Surrogate-model predictions

At the ML-predicted r2SCAN+rVV10 level, the tetragonal TiAl3(001)/cubic Laves phase YRh2(111) interface shows a work of separation (WoS) of 3.5 J/m².

At the ML-predicted r2SCAN+rVV10 level, the orthorhombic Pd3S(110)/cubic CdF2(110) interface (remark: this method failed a lab check: work of separation) shows a work of separation (WoS) of 0.9 J/m².